Estimates for ideal, clean interfaces

| Crystal | Theory | Remark | Work of separation W_sep [J/m2] |
|---|---|---|---|
| cubic Fe (111)/trigonal La2O3 (01-11) interface | ML-predicted r2SCAN+rVV10 | this method failed a lab check: work of separation | 1.7 |
| tetragonal Mo2B (211)/rock-salt KH (100) interface | ML-predicted r2SCAN+rVV10 | this method failed a lab check: work of separation | 1.2 |
| cubic CoAl (110)/zinc-blende BeTe (110) interface | ML-predicted r2SCAN+rVV10 | this method failed a lab check: work of separation | 1.4 |
| Pd(111) on NaCl(001) (rock salt structure) | ML-predicted r2SCAN+rVV10 | this method failed a lab check: a work of adhesion's change between two substrates | 0.6 |
| D022 NbGa3 (001)/body-centered tetragonal In (001) interface | ML-predicted r2SCAN+rVV10 | - | 1.8 |
| tetragonal Hf3Ge2 (111)/cubic HfRu (100) interface | ML-predicted r2SCAN+rVV10 | - | 4.9 |
| tetragonal Nb5Si3 (100)/cubic Cs2PbCl6 (100) interface | ML-predicted r2SCAN+rVV10 | this method failed a lab check: work of separation | 1.2 |
| β-W (100)/bcc Mo (100) interface | ML-predicted r2SCAN+rVV10 | - | 5.8 |
| orthorhombic CaTiO3 (001)/tetragonal Ba2PbO4 (110) interface | ML-predicted r2SCAN+rVV10 | - | 1.2 |
| orthorhombic CuTe (001)/MAX-phase Ti2AlN (0001) interface | ML-predicted r2SCAN+rVV10 | - | 2.2 |
| Pm-3m SrTiO3(110) on F-43m BeS(110) | ML-predicted r2SCAN+rVV10 | - | 1.6 |
| Fm-3m HfN(100) on Pnma BaCl2(100) | ML-predicted r2SCAN+rVV10 | this method failed a lab check: work of separation | 0.7 |
| Pt(111) on Ti-ended Ti3AlC2(0001) (312 MAX structure) | ML-predicted r2SCAN+rVV10 | this method has passed no lab check, and failed one on pairs that react | 6.1 |
| P63/mmc PtSb(10-10) on Pm-3n Mo3Si(110) | ML-predicted r2SCAN+rVV10 | - | 3.3 |
| cubic BaZrO3 (100)/defect chalcopyrite ZnIn2Te4 (100) interface | ML-predicted r2SCAN+rVV10 | - | 0.4 |
| cubic CoSi2 (110)/monoclinic Pd5B2 (100) interface | ML-predicted r2SCAN+rVV10 | - | 3.3 |
| cubic ScPt3 (110)/cubic ZrIr3 (111) interface | ML-predicted r2SCAN+rVV10 | - | 4.3 |
| Cmc21 Si2N2O(110) on R-3c LaAlO3(10-11) | ML-predicted r2SCAN+rVV10 | - | 2.4 |
| hexagonal TiB2 (10-12)/tetragonal FeNi (101) interface | ML-predicted r2SCAN+rVV10 | - | 4.4 |
| tetragonal TaP (103)/cubic LaTe (100) interface | ML-predicted r2SCAN+rVV10 | - | 1.7 |
| film of Sr (001) on rock salt-structured TaN (110) | ML-predicted r2SCAN+rVV10 | this method has passed no lab check, and failed one on pairs that react | 2.5 |
| rutile RuO2 (110)/rhombohedral Ca2AsI (10-14) interface | ML-predicted r2SCAN+rVV10 | this method failed a lab check: work of separation | 1.9 |
| P63/mmc Ti2GaN(0001) on Pm-3n Mo3Ge(100) | ML-predicted r2SCAN+rVV10 | - | 4.9 |
| trigonal CaMg2Bi2 (10-11)/α-BiTaO4 (010) interface | ML-predicted r2SCAN+rVV10 | - | 0.7 |
| rhombohedral InF3 (0001)/rhombohedral GaF3 (0001) interface | ML-predicted r2SCAN+rVV10 | - | 1.7 |
| CsCl-type SmRh (110)/cubic K2PtCl6 (110) interface | ML-predicted r2SCAN+rVV10 | this method failed a lab check: work of separation | 1.7 |
| tetragonal Sr4As2O (001)/spinel ZnCr2O4 (110) interface | ML-predicted r2SCAN+rVV10 | - | 1.8 |
| F-43m TiCoSb(110) on F-43m ZnSe(110) | ML-predicted r2SCAN+rVV10 | - | 1.9 |
| cubic ZnGa2O4 (110)/rhombohedral Ba3Nb2O8 (01-12) interface | ML-predicted r2SCAN+rVV10 | - | 1.5 |
| cubic TiC (100)/tetragonal AgAlSe2 (101) interface | ML-predicted r2SCAN+rVV10 | this method failed a lab check: work of separation | 1 |
| orthorhombic BaMgF4 (010)/perovskite PrScO3 (100) interface | ML-predicted r2SCAN+rVV10 | - | 1 |
| Pm-3n Nb3Au(111) on R-3m Bi3Se4(0001) | ML-predicted r2SCAN+rVV10 | - | 3 |